Estimated by a model fitted to DFT

Migration of interstitial Cr in C (Fd-3m) (diamond-cubic, charge +2) was studied in ML-estimated r2SCAN, where its migration barrier equals 2.38 eV.

Vacancy-assisted In on Si sites (with V_Si) carrying total charge 0 in 3C-SiC was studied in ML-estimated r2SCAN, where its rate-limiting migration barrier equals 5.9 eV.

Within estimated HSE06, the +2 state of the Pt interstitial in BAs (F-43m) (zinc-blende) is found to have a migration energy of 1.75 eV.

Within surrogate r2SCAN, the +3 state of mobile interstitial I in HfSiO4 (zircon-type) is found to have a migration barrier of 1.06 eV.

Within ML-r2SCAN, vacancy-mediated Ga_O (V_O partner) with charge -1 in La2O3 (hexagonal) is found to have a migration enthalpy of 2.72 eV.

Within estimated HSE06, P substituting Y and migrating via a Y vacancy in the -1 charge state in bixbyite Y2O3 is found to have a rate-limiting migration barrier of 3.03 eV.

Within ML-estimated r2SCAN, As_O + V_O complex in the -1 charge state in Al2O3 (θ-phase) is found to have a hopping barrier for long-range diffusion of 4.11 eV.

Vacancy-assisted Ge on Ca sites (with V_Ca) in the 0 charge state in CaF2 (fluorite-type) was studied in surrogate r2SCAN, where its rate-limiting migration barrier equals 2.02 eV.